Estimates for ideal, clean interfaces

According to estimated r2SCAN+rVV10, TiRe(110) with a MnAs(10-10) overlayer has a work per unit area to separate the interface into two free surfaces of 3.01 J/m2. At the estimated r2SCAN+rVV10 level, ZrGe2(010) with a CuMnAs(100) overlayer shows a work per unit area to separate the interface into two free surfaces of 2.41 J/m2. At the estimated r2SCAN+rVV10 level, ScB2(10-11) with a TaS2(0001) overlayer shows a work per unit area to separate the interface into two free surfaces of 2.03 J/m2. At the estimated r2SCAN+rVV10 level, Ba3P2O8(0001) with a ScNi2(111) overlayer (remark: this method failed a lab check: work of separation) shows a work per unit area to separate the interface into two free surfaces of 1.07 J/m2. According to estimated r2SCAN+rVV10, MgTa2O6(101) with a TiSi(210) overlayer (remark: this method failed a lab check: work of separation) has a work per unit area to separate the interface into two free surfaces of 0.96 J/m2. According to estimated r2SCAN+rVV10, Cs2ZrCl6(100) with a BaTiF6(10-10) overlayer has a work per unit area to separate the interface into two free surfaces of 0.33 J/m2. According to estimated r2SCAN+rVV10, WSe2(0001) with a PaIr3(111) overlayer (remark: this method failed a lab check: work of separation) has a work per unit area to separate the interface into two free surfaces of 1.24 J/m2. At the estimated r2SCAN+rVV10 level, GdAlO3(001) with a Mo2GaC(10-10) overlayer (remark: this method failed a lab check: work of separation) shows a work per unit area to separate the interface into two free surfaces of 1.12 J/m2. At the estimated r2SCAN+rVV10 level, AgLaOS(001) with a NiAl(110) overlayer (remark: this method failed a lab check: work of separation) shows a work per unit area to separate the interface into two free surfaces of 1.76 J/m2. According to estimated r2SCAN+rVV10, Pnma CoB(001) on Pnnm CaCl2(100) (remark: this method failed a lab check: work of separation) has a work per unit area to separate the interface into two free surfaces of 0.59 J/m2. At the estimated r2SCAN+rVV10 level, Cmce KO(010) on Pnma CaSc2O4(001) shows a work per unit area to separate the interface into two free surfaces of 0.83 J/m2. At the estimated r2SCAN+rVV10 level, R-3m CdCN2(01-12) on P41212 SiO2(001) shows a work per unit area to separate the interface into two free surfaces of 1.47 J/m2. According to estimated r2SCAN+rVV10, RuTe2(110) with a TiW(110) [bcc (110)] overlayer (remark: this method failed a lab check: work of separation) has a work per unit area to separate the interface into two free surfaces of 3.31 J/m2. At the estimated r2SCAN+rVV10 level, Ti2AlN(0001) with a ThIr5(0001) overlayer shows a work per unit area to separate the interface into two free surfaces of 6.99 J/m2. According to estimated r2SCAN+rVV10, InTe(100) with a HfN(100) overlayer has a work per unit area to separate the interface into two free surfaces of 1.71 J/m2. At the estimated r2SCAN+rVV10 level, LaPt2(110) with a LaMg3(110) overlayer shows a work per unit area to separate the interface into two free surfaces of 2.67 J/m2.